Machine-learning estimates, not calculations

## Ni (110) (Fm-3m) on Ag2BaSnS4 (001) (I222)
ML-predicted r2SCAN+rVV10 results
remark: this method failed a lab check: work of separation
work of separation per unit area: 2.42 J m⁻²

## Hf3AlN (021) (Cmcm) on Ta (110) (Im-3m)
ML-predicted r2SCAN+rVV10 results
work of separation per unit area: 4.42 J m⁻²

## La (111) (Fm-3m) on LaMg (110) (Pm-3m)
ML-predicted r2SCAN+rVV10 results
work of separation per unit area: 1.69 J m⁻²

## PtCoO2 (0001) (R-3m) on CoGe (100) (C2/m)
ML-predicted r2SCAN+rVV10 results
work of separation per unit area: 4.8 J m⁻²